Learned estimates of DFT results for possibly hypothetical materials (not simulated directly).

amorphous Sb<sub>39</sub>Ge<sub>36</sub>Si<sub>25</sub> by ML-r2SCAN with HSE06's shift (remark: a learned potential made the glass; this method failed a lab check) => predicted E<sub>Tauc</sub> 0.40 eV
TiMgSi (P-62c) by ML-r²SCAN => formation energy from the elements -0.38 eV/atom
α-lanthanum metaborate, S incorporated on the O sublattice (S<sub>O</sub>), in the growth that favours it most by ML-r2SCAN with HSE06 band edges (remark: further charges may be stable) => formation energy for E<sub>F</sub> in the middle of the band gap 1.53 eV
tetragonal Ba<sub>2</sub>ZnN<sub>2</sub>(001)/L-Mg<sub>2</sub>NF(001) by ML-r2SCAN+rVV10 (remark: this method failed a lab check) => interface separation energy 1.27 J/m²
LiBePS<sub>4</sub>(100) surface (I-4, #82) by ML-r²SCAN => IP 6.55 eV
BiSbTe<sub>3</sub> (P2/m, #10), N incorporated on the Te sublattice (N<sub>Te</sub>) by ML-HSE06 (remark: further charges may be stable) => (0/-) defect level above the top of the valence band 0.00 eV
La<sub>2</sub>Gd<sub>3</sub>Sc<sub>15</sub>O<sub>30</sub> (lanthanum gadolinium scandium oxide) (I-4, #82) by ML-r²SCAN => shear modulus of elasticity 72 GPa
Sc<sub>5</sub>Al<sub>2</sub>As (scandium aluminum arsenide) (I4/mcm, #140) by ML-r²SCAN => free-carrier plasma frequency 1.94 eV
F-43m CdTe(110) on Imm2 SrSi6N8(100) by ML-r2SCAN+rVV10 with HSE06 band edges => VBM of CdTe relative to SrSi<sub>6</sub>N<sub>8</sub> 1.50 eV
Pm-3m ZrRu(110) on R-3m KSmS2(0001) by ML-r2SCAN+rVV10 (remark: this method failed a lab check) => interface separation energy 0.31 J/m²
RhPt<sub>4</sub> intermetallic (I4/m, #87) by ML-r²SCAN => bulk modulus B<sub>0</sub> 266 GPa
MgCuBi intermetallic (F-43m, #216), neutral Cu vacancy (V<sub>Cu</sub>), Cu-rich by ML-r²SCAN => defect formation energy -0.09 eV
TiNi<sub>3</sub> contact on Si(001) by ML-r2SCAN with HSE06 band edges (remark: this method failed a lab check) => n-type Schottky barrier height 0.48 eV
monolayer PtSe2 on Rh(110) by ML-r2SCAN+rVV10 => rigid work of separation 1.98 J/m²
Cu<sub>7</sub>Zn intermetallic (Fm-3m, #225) by ML-r²SCAN => average linear thermal expansion coefficient at room temperature 15.7 10⁻⁶/K
Bi<sub>3</sub>FeO<sub>6</sub> (bismuth iron oxide) (Cmc2<sub>1</sub>, #36) by ML-r²SCAN => ε<sub>elec</sub> from r2SCAN 6.20
SrAg<sub>5</sub>Te<sub>4</sub> (strontium silver telluride) (Immm, #71) by ML-r2SCAN+rVV10 => formation energy from the elements -0.40 eV/atom
a-Zr<sub>0.9</sub>Be<sub>0.1</sub>O<sub>1.9</sub>–Ge interface by ML-r2SCAN with hybrid band edges (remark: a learned potential made the glass; this method failed a lab check) => CBM of Zr<sub>0.9</sub>Be<sub>0.1</sub>O<sub>1.9</sub> relative to Ge 2.19 eV
CrSi<sub>3</sub>Sn<sub>6</sub>PS<sub>15</sub> (P2<sub>1</sub>2<sub>1</sub>2<sub>1</sub>, #19) by ML-r2SCAN+rVV10 => m<sub>e</sub>* 6.3 m0
Zn2Sn2AsP3 (C2), Sc on P's site, in the growth that favours it most by ML-r2SCAN with HSE06 band edges (remark: further charges may be stable) => formation energy for E<sub>F</sub> in the middle of the band gap 3.05 eV
amorphous Bi<sub>2</sub>O<sub>3</sub>-Al<sub>2</sub>O<sub>3</sub> (molar ratio 54:46) by ML-r²SCAN (remark: a learned potential made the glass) => ε<sub>s</sub> 17.6
RhTe<sub>2</sub>–1L HfSe<sub>2</sub> interface by ML-r2SCAN+rVV10 => rigid work of separation 0.28 J/m²
Ir(111) on top of MnP-structured IrSi(010) by ML-r2SCAN+rVV10 (remark: this method failed a lab check) => work of interfacial separation per unit area 4.42 J/m²
CaCu5P (P4/mmm) by ML-r²SCAN => free-carrier plasma frequency 5.15 eV
amorphous Ge<sub>42</sub>Nb<sub>36</sub>S<sub>22</sub> by ML-r2SCAN with HSE06's shift (remark: a learned potential made the glass; this method failed a lab check) => predicted E<sub>Tauc</sub> 1.95 eV
YAgTe<sub>2</sub> (yttrium silver telluride) (P-42<sub>1</sub>m, #113), Mg incorporated on the Y sublattice (Mg<sub>Y</sub>) by ML-r2SCAN+rVV10 with HSE06 band edges (remark: further charges may be stable) => (0/-) defect level above the top of the valence band 0.01 eV
AgGaO<sub>2</sub> (silver gallium oxide) (P6<sub>3</sub>/mmc, #194), F incorporated on the O sublattice (F<sub>O</sub>) by ML-DD-RSH-CAM (remark: further charges may be stable) => (+/0) defect level above the top of the valence band 2.79 eV
PdBi<sub>2</sub>–1L PdSe<sub>2</sub> interface by ML-r2SCAN+rVV10 with HSE06 band edges (remark: this method failed a lab check) => n-type Schottky barrier height 0.62 eV
NiP (P63/mmc), (10-12) surface by ML-r²SCAN => work function φ 5.10 eV
CaAu<sub>2</sub>O<sub>4</sub> (calcium gold oxide) (I4<sub>1</sub>/a, #88), Gd incorporated on the Ca sublattice (Gd<sub>Ca</sub>) by ML-HSE06 (remark: further charges may be stable; 4f levels left out) => (+/0) defect level above the top of the valence band 2.91 eV
MgUAgMoF11 (P21/c) by ML-r2SCAN+U => bulk modulus B<sub>0</sub> 42.1 GPa
PbTiO<sub>3</sub>/PbZr<sub>0.75</sub>Sn<sub>0.25</sub>O<sub>3</sub> heterostructure, coherently strained to (001)-oriented SrTiO<sub>3</sub> by an ML model of a dielectric-dependent hybrid+SOC (remark: this method failed a lab check) => VBM of PbTiO<sub>3</sub> relative to PbZr<sub>0.75</sub>Sn<sub>0.25</sub>O<sub>3</sub> 0.31 eV